Machine-learning estimates, not calculations

According to ML-predicted r2SCAN+rVV10, Pm-3m MgPd(111) on Cmmm Nb5B6(010) has a separation work of 3.58 J m⁻².